Machine-learning estimates, not calculations

* Bi(0001)/TlBiS2(10-11): ML-predicted r2SCAN+rVV10 (remark: this method failed a lab check: work of separation) ideal work of separation (W_sep) 0.36 J m-2